Estimates, from a fitted model

Columns: ML-estimated highest phonon frequency [cm-1]; ML-estimated Debye temperature θ_D [K]
PtH<sub>2</sub>N<sub>2</sub> 2684, 307
cubic Ir<sub>2</sub>HgSe<sub>4</sub> (#227) 249, 181
BeLiF<sub>3</sub> 901, 466
AsCNCl<sub>2</sub>O<sub>2</sub> 1959, 197
V3Nd2P2 377, 340
Mg<sub>3</sub>Rb<sub>3</sub>Cl<sub>2</sub>F<sub>15</sub> 681, 264
NaGaH<sub>2</sub>CO<sub>5</sub> 3116, 438
Al<sub>3</sub>Li<sub>1.73</sub>Ni<sub>1.27</sub>O<sub>8</sub> 780, 690
trigonal Ta<sub>1.96</sub>Zr<sub>0.04</sub>C<sub>0.985</sub> (#164) 662, 419
AgS<sub>2</sub> 481, 238
PdCo<sub>3</sub> 258, 397
KSON 1474, 233
Mn<sub>2</sub>Se<sub>3</sub>S<sub>8</sub> 455, 209
Bi<sub>2</sub>LaI<sub>9</sub> 161, 110
CaIr<sub>0.53</sub>Pt<sub>0.47</sub>O<sub>3</sub> 678, 387
Y3Ni0.5SiS6.65Se0.35 544, 333
AlInCaSe<sub>4</sub> 370, 220
orthorhombic Ba<sub>3</sub>S<sub>2</sub>Br<sub>2</sub> (#62) 225, 200
PdCa<sub>2</sub>N<sub>2</sub> 737, 385
WNiSr<sub>2</sub>Se<sub>6</sub> 287, 195
KSbCd 152, 180
CuLi<sub>4</sub>SeO<sub>6</sub> 874, 465
Si3BiNO9 1368, 367
Li2ZnRhCl7 403, 245